Estimates, from a fitted model

For each compound: ML-estimated hardness [GPa]; ML-estimated volume per atom [Å³]
NaSmEuS3 2.18 25
B4.222O0.1C0.9 32.1 7.5
NaSb2InO7 7.6 12.1
IrSn0.255Ge0.595Sb0.12Bi0.035 8.3 16.6
Fe5S4 3.63 14.5
Ru0.92Pd0.08As 8.4 15.3
HgTlS2 0.70 25
Sb4PtSe4O20 4.55 14.0